Estimates for ideal, clean interfaces

Formula  Method  Remark  Work of separation W$_{sep}$ [J m-2]
Be (0001) on Zr$_{5}$Si$_{3}$ (0001)  ML-predicted r2SCAN+rVV10  -  3.01
Zr (0001) on LuPd (100)  ML-predicted r2SCAN+rVV10  -  3.35
In(101) on Ti-ended Ti2AlC(0001) (211 MAX structure)  ML-predicted r2SCAN+rVV10  this method has passed no lab check, and failed one on pairs that react  3.16
TiAl (110) on LaCuOSe (101)  ML-predicted r2SCAN+rVV10  this method failed a lab check: work of separation  1.77